These calculated values have been blurred a little, so none is exact.

The entry for WSeS on PtTeSe records the approximate r²SCAN+rVV10 with HSE06 band edges CBO (WSeS − PtTeSe) as 0.1 eV.
What does approximate r²SCAN+rVV10 with HSE06 band edges give for the CBO (HfSeS − MoSi₂N₄) of the 2D heterostructure HfSeS/MoSi₂N₄? about -1.18 eV.
For the 2D heterostructure CaI₂/Bi₂Se₃, the CBO (CaI₂ − Bi₂Se₃) expected from approximate r²SCAN+rVV10 with HSE06 band edges is 2.54 eV.
We report the approximate r²SCAN+rVV10 with HSE06 band edges CBO (BiOCl − ZrSeS) for the 2D heterostructure BiOCl/ZrSeS as 0.0 eV.
The CBO (GaSe − Bi₂Te₃) for the 2D heterostructure GaSe/Bi₂Te₃, according to approximate r²SCAN+rVV10 with HSE06 band edges, is 1.7 eV.
[approximate r²SCAN+rVV10 with HSE06 band edges] The CBO (BiOCl − MoS₂) for the 2D heterostructure BiOCl/MoS₂ is -0.23 eV.
Turning to the 2D heterostructure SnSe₂/GeI₂, the approximate r²SCAN+rVV10 with HSE06 band edges CBO (SnSe₂ − GeI₂) amounts to about -1.23 eV.
Using approximate r²SCAN+rVV10 with HSE06 band edges, we find that the CBO (SnS₂ − HfNBr) for the 2D heterostructure SnS₂/HfNBr is -0.74 eV.
The CBO (GaS − GeSe) for the 2D heterostructure GaS/GeSe, according to approximate r²SCAN+rVV10 with HSE06 band edges, is 0.22 eV.
The short answer is that the approximate r²SCAN+rVV10 with HSE06 band edges CBO (GeH − BiOBr) for the 2D heterostructure GeH/BiOBr is about 1.77 eV.
